crystal, method, specific mass [g cm⁻³]
"a-Ga–Ta–O (22.4 at.% Ga, 12.6 at.% Ta and 65 at.% O)", an ML model of a learned potential, 5.40